Surrogate-model predictions

We ran ML-predicted r2SCAN+rVV10 on tetragonal RuIn<sub>3</sub>(101) with a cubic VFeSb(110) overlayer and found that its ideal work of separation (W<sub>sep</sub>) is 2.52 J/m2. When P41212 TeO2(110) on P-3m1 Mg3Sb2(0001) is calculated with ML-predicted r2SCAN+rVV10, the ideal work of separation (W<sub>sep</sub>) is 0.97 J/m2. When orthorhombic PdGe(011) with a cubic Mo<sub>3</sub>Ga(111) overlayer is calculated with ML-predicted r2SCAN+rVV10, the ideal work of separation (W<sub>sep</sub>) is 3.66 J/m2. We ran ML-predicted r2SCAN+rVV10 on orthorhombic RuSb<sub>2</sub>(110) with a cubic Laves phase YRh<sub>2</sub>(110) overlayer (remark: this method failed a lab check: work of separation) and found that its ideal work of separation (W<sub>sep</sub>) is 2.74 J/m2. When rhombohedral MgAl<sub>2</sub>Se<sub>4</sub>(0001) with a tetragonal Bi<sub>2</sub>O<sub>2</sub>Se(101) overlayer is calculated with ML-predicted r2SCAN+rVV10, the ideal work of separation (W<sub>sep</sub>) is 0.27 J/m2. We ran ML-predicted r2SCAN+rVV10 on cubic SrF<sub>2</sub>(110) with a cubic Co<sub>2</sub>MnGa(100) overlayer (remark: this method failed a lab check: work of separation) and found that its ideal work of separation (W<sub>sep</sub>) is 0.83 J/m2. When tetragonal Li<sub>2</sub>CN<sub>2</sub>(101) with a zircon-type ZrSiO<sub>4</sub>(110) overlayer is calculated with ML-predicted r2SCAN+rVV10, the ideal work of separation (W<sub>sep</sub>) is 0.71 J/m2. When P63/mmc Ti(10-11) on R-3m RbDyO2(10-14) is calculated with ML-predicted r2SCAN+rVV10 (remark: this method failed a lab check: work of separation), the ideal work of separation (W<sub>sep</sub>) is 1.9 J/m2.